Estimates, from a fitted model

Columns: ML-estimated elastic stiffness c_44 [GPa]; ML-estimated thermal conductivity [W/(m K)]
Mn3In2Si3O12, 70, 3.60
LiNdF4 [#88], 38.4, 4.26
Lu2O, 65, 12.0
Mn3Al2(ZrO4)3, 87, 3.69
CeIrV2Se8 [I41/amd], 18.0, 1.22
Ar0.04Mo0.96, 107, 87
YCo, 34.3, 13.9
ZrNbMo, 40.5, 26.0
KMn3Pd2Cl15, 8.5, 1.02
KScBr4, 5.8, 0.95
Ca5Sb3O12F, 48.8, 2.10
Y0.25Hf0.75O1.909, 87, 2.41
Mn0.98Cu0.0096Zn0.0004Sr0.01CO3, 42.6, 4.24
Ga2.6B10.4N2, 112, 19.3
V0.67Co0.33, 73, 16.7
YN6, 20.4, 4.58
CaTlH3, 20.1, 8.5
MoNbAs [#229], 108, 12.2
CoAl2Se4, 25.3, 3.33
Ba3Ge2ClF13, 20.2, 1.49
La3Ti, 17.6, 8.2
NiGa2Se4, 13.4, 3.68
Nb3.8Ge0.2, 26.9, 19.3
CoAl1.8In0.2O4, 126, 6.4